Zn3HgSe4 (I-42m, #121), Hg vacancy
functional: ML-r²SCAN+rVV10 with HSE06 band edges
remark: further charges may be stable
(0/1−) acceptor level above the valence band: 0.37 eV

InCu8Ir (P63/m)
functional: ML-r²SCAN+rVV10
compression modulus: 168 GPa

Sr3SiMgO6 (R-3c, #167)
functional: ML-r²SCAN+U
remark: without LO-TO splitting
highest phonon wavenumber at q = 0 (without LO–TO splitting): 726 1/cm

Amm2 BaTiO3(100)/C2/c Bi2Ti4O11(201) interface
functional: ML-r²SCAN+rVV10 with HSE06 band edges
valence band offset ΔE_v (positive if lower in the substrate): -0.04 eV

Sr3CoSb2O9 (C2/m, #12), (001) surface, from the bulk band edges
functional: ML-r²SCAN+U
VBM depth below vacuum: 4.19 eV

AlN(0001) covered by Zr3Ga2
functional: ML-r²SCAN with HSE06 band edges
remark: this method failed a lab check
E_c − E_F at the interface: 2.29 eV

MgZnGe2As4 (I-4, #82), Al in an interstitial position, at the chemical potential limit most favorable to the defect
functional: ML-r²SCAN with HSE06 band edges
remark: further charges may be stable
formation energy for E_F in the middle of the band gap: 3.04 eV

BaIBr (Pnma)
functional: ML-r²SCAN+rVV10
remark: without LO-TO splitting
highest phonon wavenumber at q = 0 (without LO–TO splitting): 127 1/cm

amorphous aluminum boron yttrium oxide (B/(Al+B+Y) = 0.08, Y/(Al+B+Y) = 0.07)
functional: ML-r²SCAN
remark: a learned potential made the glass
static relative permittivity ε_r: 8.8

Er2NiS (R-3m, #166)
functional: ML-PBEsol
remark: 4f levels left out
estimated band gap E_g: 0.00 eV

Mn4Sn3RhF2 (Imm2), neutral Mn vacancy, Mn-rich
functional: ML-r²SCAN
energy of formation: 0.39 eV

Sr3(TeO3)2N2 (P321, #150)
functional: ML-r²SCAN+rVV10
estimated band gap E_g: 2.67 eV

amorphous silicon lanthanum oxynitride (Si0.78La0.22O1.194N0.464)
functional: ML-r²SCAN
remark: a learned potential made the glass
estimated E_g including tail states: 3.41 eV

P3221 SiO2(10-10) on P2/c InNbO4(110)
functional: ML-r²SCAN+rVV10 with HSE06 band edges
valence band offset ΔE_v (positive if lower in the substrate): -0.11 eV

Ir2MgNi3Zn4 (P-4m2, #115)
functional: ML-r²SCAN
plasma energy ħω_p: 4.34 eV

V(110)/ZnF2(100)
functional: ML-r²SCAN+rVV10 with HSE06 band edges
E_c − E_F at the interface: 1.25 eV

CdTe/Hg0.0625Mg0.9375S heterostructure, strained to Zn0.52Cd0.48Se (001)
functional: ML-HSE06+SOC
remark: this method failed a lab check
conduction band offset ΔE_c (positive if lower in the first layer): 0.27 eV

amorphous Ge18S54Te28
functional: ML-r²SCAN
remark: a learned potential made the glass
static relative permittivity ε_r: 11.0

In0.75Ga0.25As0.3125P0.6875/In0.75Ga0.25P on InP0.9375Sb0.0625(110)
functional: ML-HSE06+SOC
remark: this method failed a lab check
conduction band offset ΔE_c (positive if lower in the first layer): 0.08 eV

P-3m1 La2O3(0001)/C222_1 Y3TaO7(110) interface
functional: ML-r²SCAN+rVV10 with HSE06 band edges
valence band offset ΔE_v (positive if lower in the substrate): 0.18 eV

ScInAlO2 (P-6)
functional: ML-r²SCAN
estimated band gap E_g: 0.00 eV

SrLa2Al6Ni16 (P1)
functional: ML-r²SCAN
shear modulus μ: 55 GPa

HfAs2O5 (C2/c), Nb on Hf's site
functional: ML-HSE06
remark: further charges may be stable
(1+/0) donor level above the valence band: 2.50 eV

Al5Pb2As2 (Cmce)
functional: ML-r²SCAN+rVV10
formation energy from the elements: -0.09 eV/atom

amorphous aluminum phosphorus oxynitride (Al0.8P0.2O0.68N0.68)
functional: ML-r²SCAN+rVV10
remark: a learned potential made the glass
density: 3.08 g/cm^3

Cs2MnV2O6I2 (Cmm2, #35)
functional: ML-r²SCAN+U
remark: without LO-TO splitting
highest phonon wavenumber at q = 0 (without LO–TO splitting): 995 1/cm

YScPdPt (F-43m, #216), (110) surface
functional: ML-r²SCAN
E_surf: 1.13 J/m²

amorphous Al82Mg14Hf4 oxide
functional: ML-r²SCAN with HSE06's shift
remark: a learned potential made the glass; this method failed a lab check
estimated Tauc band gap: 5.60 eV

Fm-3m NbC(100)/Fm-3m HfO2(111) stack
functional: ML-r²SCAN+rVV10
remark: this method failed a lab check
work of separation (WoS): 1.32 J/m²

Rb3Sn2H2Cl6 (Immm)
functional: ML-r²SCAN+rVV10
remark: without LO-TO splitting
highest phonon wavenumber at q = 0 (without LO–TO splitting): 1720 1/cm

C6H3Cl2OTl (P2_1/c, #14), neutral Tl vacancy, Tl-rich growth conditions
functional: ML-r²SCAN
energy of formation: 1.99 eV

Ca2NiSn6 (Amm2, #38)
functional: ML-r²SCAN
compression modulus: 51.7 GPa